Rough figures, taken from calculations and perturbed at random

HfO2 [P21/c], interstitial Br diffusion, monoclinic, charge -1
functional: approximate r2SCAN
remark: The r2SCAN search in 240 sites also met a path whose top is at only about 1.2 eV
migration barrier (within the (1 0 0) plane): 2.14 eV